Estimates, from a fitted model

Columns: ML-estimated Poisson's ratio; ML-estimated microhardness [GPa]; ML-estimated melting point [K]; ML-estimated Debye temperature [K]
B3H16Li3P2 is 0.28 1.4 463 340
SnGe3 is 0.24 5.0 808 300
Lu3Si2 is 0.20 7.3 2192 300
Ho0.08Sc0.92Sb is 0.25 4.0 2083 290
F2 [P63/mmc] is 0.27 0.53 76.5 160
GaSe0.99Te0.01 is 0.25 1.6 1226 210
AlTi2S is 0.23 3.9 1902 520
LaSc2NbO7 is 0.28 8 2210 510
Al2FeLa2O7 is 0.31 9 1977 490
BeTiPd2Sb2 is 0.32 5.2 1290 290
Ta0.85Ge0.15 is 0.31 9 2387 280
VCu2 is 0.32 3.2 1353 380
Na0.0108Ag0.1692HfS2 is 0.31 3.9 1760 240
Ba0.92Ni4Sb7.31Sn4.69 is 0.27 5.0 1059 260
Ti0.75Nb0.25B1.97 is 0.13 26 3342 1100
TbLiGe is 0.18 4.2 1660 340
As0.15SZn0.85 is 0.30 2.7 1500 320
Ti0.88Ga0.12 is 0.30 4.7 1661 410
Co3Zr2Y2Si9 is 0.23 10 1742 520
TiHf4SBr4 is 0.25 3.2 1567 210
C2Hf3N3Sc2 is 0.20 23 3104 540
Sr0.96Y0.04 is 0.29 0.34 964 140
VHoBi2O7 is 0.30 4.3 1414 290
Yb0.85Eu0.15As is 0.26 3.9 1897 220
HfRh0.2018Ni0.8072Sn is 0.26 7.0 1758 340
In0.63Ga0.37Sb is 0.28 3.1 821 220
Mo2Co2Ti10C13 is 0.22 24 2590 820
Y3Ti2 is 0.30 1.3 1388 260
Ba7Zr6Mg4N3 is 0.28 2.5 1154 180
C3O7Si6V2 is 0.25 15 1909 700
Ru2Ag is 0.31 2.3 1681 370
Ge4LiMn is 0.22 4.5 880 350